ML-r²SCAN+rVV10 predicts that glassy (TiO₂)₀.₄₂₅(Lu₂O₃)₀.₁₉₇(Bi₂O₃)₀.₁₉₇(La₂O₃)₀.₁₈₁ (remark: a learned potential made the glass) has a formation energy per atom (E_form) of -3.08 eV/atom.

ML-r²SCAN+rVV10 predicts that glassy Ge₅₄Si₁₄Se₃₂ (remark: a learned potential made the glass) has a formation energy per atom (E_form) of -0.03 eV/atom.

ML-r²SCAN+rVV10 predicts that glassy Ge₅₁As₄Te₄₅ (remark: a learned potential made the glass) has a formation energy per atom (E_form) of 0.07 eV/atom.

ML-r²SCAN+rVV10 predicts that amorphous Zn30Ge25In25Sn20 oxide (remark: a learned potential made the glass) has a formation energy per atom (E_form) of -1.72 eV/atom.

ML-r²SCAN+rVV10 predicts that amorphous Ga66Si23In11 oxide (remark: a learned potential made the glass) has a formation energy per atom (E_form) of -2.21 eV/atom.

ML-r²SCAN+rVV10 gives glassy (CaO)₀.₆₃(GeO₂)₀.₂₅(HfO₂)₀.₀₉(SnO₂)₀.₀₃ (remark: a learned potential made the glass) a formation energy per atom (E_form) of -2.84 eV/atom.

ML-r²SCAN+rVV10 gives glassy Si₅₈N₄₂ (at.%, 2.315 g/cm3) (remark: a learned potential made the glass) a formation energy per atom (E_form) of -0.61 eV/atom.

ML-r²SCAN+rVV10 gives amorphous Sr66Ta34 oxide (remark: a learned potential made the glass) a formation energy per atom (E_form) of -3.23 eV/atom.